Rough figures, taken from calculations and perturbed at random

monoclinic ZrO2, Si-on-Zr substitution adjacent to a C-on-O substitution by approximate HSE -> (3+/2+) level relative to the valence band maximum 2.51 eV
monoclinic Ga2O3, S-on-O substitution adjacent to an Al-on-Ga substitution by approximate HSE (remark: the host may rearrange around Al_Ga–S_O(+4); S_O(+4) may not be converged; the host may rearrange around S_O(+4)) -> pairing energy for (Al_Ga–S_O)^{4+} formed from Al_Ga^{0} + S_O^{4+} (energy released on pairing) -0.27 eV
corundum (Al2O3), Cl-on-O substitution adjacent to a C-on-O substitution by approximate HSE (remark: C_O–Cl_O(-1) has rearranged away from the named sites; the host may rearrange around Cl_O(-1)) -> pairing energy for E_F at the CBM (energy released on pairing) 0.79 eV
3C-GaP, interstitial H atom by approximate HSE -> (+/-) level relative to the valence band maximum 1.3 eV
monoclinic HfO2 [P21/c, No. 14], O vacancy adjacent to an O vacancy by approximate HSE -> (-/2-) level relative to the valence band maximum 5.66 eV
CdTe [F-43m, No. 216], interstitial He diffusion, zinc-blende, q = 0 by approximate r²SCAN -> energy barrier for three-dimensional migration 0.52 eV
BAs [F-43m, No. 216], interstitial Mg diffusion, zinc-blende, q = +2 by approximate r²SCAN -> energy barrier for three-dimensional migration 2.14 eV
InGaZnO4 [P2/m, No. 10], Ga vacancy adjacent to Zn on the Ga site, an ordered alloy by approximate HSE (remark: the host may rearrange around Zn_Ga–v_Ga(+2); Zn_Ga–v_Ga(+2) has rearranged away from the named sites; Zn_Ga–v_Ga(+1) can rearrange into a lower defect; the host may rearrange around Zn_Ga–v_Ga(+1)) -> (2+/+) level relative to the valence band maximum 0.21 eV
zinc-blende AlAs, Te-on-As substitution adjacent to an O-on-As substitution by approximate HSE -> pairing energy for E_F at the VBM (energy released on pairing) -0.22 eV
wurtzite GaN [P63mc], C on Ga's site next to Mn on Ga's site by approximate HSE -> pairing energy for (C_Ga–Mn_Ga)^{0} formed from C_Ga^{+} + Mn_Ga^{-} (energy released on pairing) 0.84 eV
SnO [P4/nmm, No. 129], interstitial vanadium diffusion, tetragonal, q = +3 by approximate r²SCAN (remark: The search reached its limit of time before it had tried every likely hop, so a lower path is likelier than usual; r2SCAN's barrier changed by +0.93 eV from the smaller supercell to the larger, so it may not be converged in the cell's size; The lowest form's or the saddle's largest moves, in the smaller cell and then in HSE06, add up to over 0.8 Å, so HSE06's value is less sure) -> migration energy in the (0 0 1) plane 1.51 eV
beta-Si3N4, Ti-on-Si substitution adjacent to a C-on-N substitution by approximate HSE -> (0/-) level relative to the valence band maximum 1.39 eV
ZrSiO4 [I41/amd], Pd migration by the interstitial mechanism, zircon-type, charge +2 by approximate r²SCAN -> migration barrier along [0 0 1] 1.1 eV
hexagonal BN, Si-on-B substitution adjacent to a Si-on-B substitution by approximate HSE -> pairing energy for E_F at midgap (energy released on pairing) -0.44 eV
rhombohedral perovskite LaAlO3, Si-on-Al substitution adjacent to a N-on-O substitution by approximate HSE -> pairing energy for (N_O–Si_Al)^{+} formed from N_O^{0} + Si_Al^{+} (energy released on pairing) 0.08 eV
zinc-blende GaAs [F-43m], N on As's site next to interstitial Li by approximate HSE -> pairing energy for neutral pair from neutral constituents (energy released on pairing) -0.02 eV
A-La2O3, Zr-on-La substitution adjacent to an Al-on-La substitution by approximate HSE -> (+/-) level's depth below the conduction band minimum 0.5 eV
HfSiO4 [I41/amd], B on Si's site next to N on O's site by approximate HSE -> pairing energy for neutral pair from neutral constituents (energy released on pairing) 1.98 eV
cassiterite (SnO2), Sn vacancy adjacent to a F-on-O substitution by approximate HSE (remark: F_O–v_Sn(+2) can rearrange into a lower defect; the host may rearrange around F_O–v_Sn(+2); a lower state of F_O–v_Sn(+2) may be missing; the host may rearrange around F_O–v_Sn(+1); F_O–v_Sn can rearrange into a lower defect) -> (2+/+) level relative to the valence band maximum 0.21 eV
4H-SiC, B-on-Si substitution adjacent to a B-on-C substitution by approximate HSE (remark: at or just beyond a band edge in HSE06) -> (+/0) level relative to the valence band maximum -0.54 eV
2H-MoS2, Mo vacancy adjacent to a Re-on-Mo substitution by approximate HSE (remark: the donor level of Re_Mo is probably too deep) -> pairing energy for neutral pair from neutral constituents (energy released on pairing) 1.79 eV
Cu2O [Pn-3m], Cl on O's site next to Cl on O's site by approximate HSE (remark: the host may rearrange around Cl_O(-1)) -> pairing energy for (Cl_O–Cl_O)^{2-} formed from Cl_O^{-} + Cl_O^{-} (energy released on pairing) 0.52 eV
cubic Sc2O3 [Ia-3], N on O's site next to interstitial H by approximate HSE (remark: N_O–H_i(+5) may not be converged) -> pairing energy for (N_O–H_i)^{5+} formed from N_O^{4+} + H_i^{+} (energy released on pairing) -0.93 eV
α-quartz SiO2 [P3221], Al on Si's site next to S on O's site by approximate HSE (remark: Al_Si–S_O(+3) may not be converged; S_O(+2) may not be converged; the host may rearrange around S_O(+2)) -> pairing energy for (Al_Si–S_O)^{3+} formed from Al_Si^{+} + S_O^{2+} (energy released on pairing) 4.07 eV